# Output of a DFT surrogate

amorphous Ge43Sb22In27Se8; ML-r2SCAN+rVV10 (remark: a learned potential made the glass); volumetric mass density 5.9 g cm⁻³
amorphous Sn73In21Zn6 oxide; ML-r2SCAN+rVV10 (remark: a learned potential made the glass); volumetric mass density 6.6 g cm⁻³
iron-boron-phosphorus glass (46 at.% Fe, 34 at.% B and 20 at.% P); ML-DFT (r2SCAN) (remark: a learned potential made the glass); volumetric mass density 6.0 g cm⁻³
non-crystalline cobalt-yttrium-boron (73 at.% Co, 21 at.% Y and 6 at.% B); ML-DFT (r2SCAN) (remark: a learned potential made the glass); volumetric mass density 7.1 g cm⁻³
germanium-antimony-selenium glass (27 at.% Ge, 30 at.% Sb and 43 at.% Se); ML-r2SCAN+rVV10 (remark: a learned potential made the glass); volumetric mass density 5.2 g cm⁻³
amorphous Al92Ti8 oxynitride with 8% N; ML-r2SCAN+rVV10 (remark: a learned potential made the glass); volumetric mass density 3.2 g cm⁻³
amorphous Si49Pb28W23 oxide; ML-r2SCAN+rVV10 (remark: a learned potential made the glass); volumetric mass density 5.1 g cm⁻³
B40.7Al4.5O28.5N26.3 glass; ML-r2SCAN+rVV10 (remark: a learned potential made the glass); volumetric mass density 2.2 g cm⁻³
amorphous Al92P8; ML-DFT (r2SCAN) (remark: a learned potential made the glass); volumetric mass density 3.5 g cm⁻³
Hf27La13.3O31N28.6 glass; ML-r2SCAN+rVV10 (remark: a learned potential made the glass); volumetric mass density 8.5 g cm⁻³
amorphous S64Se36; ML-r2SCAN+rVV10 (remark: a learned potential made the glass); volumetric mass density 2.8 g cm⁻³
Si25.9Al13.3Y1.2O31.6N28 glass; ML-r2SCAN+rVV10 (remark: a learned potential made the glass); volumetric mass density 3.0 g cm⁻³
Sr-Hf-O glass (cation ratio Sr:Hf = 58:42); ML-r2SCAN+rVV10 (remark: a learned potential made the glass); volumetric mass density 6.3 g cm⁻³
Si17.8B11.1Al10.7O45.4N15.1 glass; ML-r2SCAN+rVV10 (remark: a learned potential made the glass); volumetric mass density 2.5 g cm⁻³
Zn-Mg-Sn-O glass (cation ratio Zn:Mg:Sn = 67:25:8); ML-r2SCAN+rVV10 (remark: a learned potential made the glass); volumetric mass density 5.1 g cm⁻³
amorphous Hf38Si27Y22Zr13 oxide; ML-r2SCAN+rVV10 (remark: a learned potential made the glass); volumetric mass density 6.1 g cm⁻³
non-crystalline iron-cobalt-boron (38 at.% Fe, 34 at.% Co and 28 at.% B); ML-DFT (r2SCAN) (remark: a learned potential made the glass); volumetric mass density 7.6 g cm⁻³
Lu24Hf19.7O18N38.3 glass; ML-r2SCAN+rVV10 (remark: a learned potential made the glass); volumetric mass density 10.0 g cm⁻³
amorphous Zn44Sb32W15Ga9 oxide; ML-r2SCAN+rVV10 (remark: a learned potential made the glass); volumetric mass density 6.0 g cm⁻³
amorphous Ge68S32; ML-r2SCAN+rVV10 (remark: a learned potential made the glass); volumetric mass density 4.3 g cm⁻³
amorphous B68Mg18Fe14 oxide; ML-r2SCAN+rVV10 (remark: a learned potential made the glass); volumetric mass density 2.6 g cm⁻³
Hf-Zr-Lu-O glass (cation ratio Hf:Zr:Lu = 75:16:9); ML-r2SCAN+rVV10 (remark: a learned potential made the glass); volumetric mass density 8.9 g cm⁻³
Si30Al10O30N30 glass; ML-r2SCAN+rVV10 (remark: a learned potential made the glass); volumetric mass density 2.9 g cm⁻³
tantalum-arsenic-selenium glass (31 at.% Ta, 23 at.% As and 46 at.% Se); ML-r2SCAN+rVV10 (remark: a learned potential made the glass); volumetric mass density 7.5 g cm⁻³